Output of a DFT surrogate for possibly hypothetical materials:

Pm-3m Pd3Sn(111) on I4/mmm Ba2ZnN2(110)
functional: ML-r²SCAN+rVV10 with HSE06 band edges
remark: this method failed a lab check
E_c − E_F at the interface: 0.2 eV

Ni3SnGe (P-6m2), (10-10) surface
functional: ML-DFT (r2SCAN)
surface energy: 1.5 J m⁻²